| Compound | Space group | Theory | Adsorption energy of H<sub>2</sub>O calculated with the r²SCAN functional [eV] |
|---|---|---|---|
| (001) InHfPt<sub>2</sub> surface | I4/mmm | ML-r²SCAN | -0.54 |